Estimated by a model fitted to DFT

formula; symmetry; case; functional; binding energy (attraction positive) for P_O(+5) + Cu_i(+2) → P_O–Cu_i(+7) [eV]
monoclinic ZrO2; P21/c; complex of a P_O substitution and an extra, interstitial Cu atom; surrogate HSE06; -1.21